Estimates, from a fitted model

For each compound: ML-estimated band gap [eV]; ML-estimated bulk modulus B [GPa]; ML-estimated volume per atom [Å³]; ML-estimated thermal conductivity [W/(cm K)]
Zn0.78Ca0.22O: 3.47, 118, 12.73, 0.067
rhombohedral Ca3In3As5 [R-3c]: 0.77, 53, 25.2, 0.018
Rb4ReO4: 1.08, 31.2, 22.0, 0.011
Ca3P2 [Ia-3]: 1.53, 48.2, 27.4, 0.042
AgGaSi0.05Ge0.95Se4: 2.06, 37.9, 24.6, 0.0073
SnBiF7: 4.65, 27.1, 14.95, 0.012
Rb3V15Se17: 0.50, 43.0, 21.0, 0.017
B0.8Al0.2P: 2.07, 147, 13.29, 0.9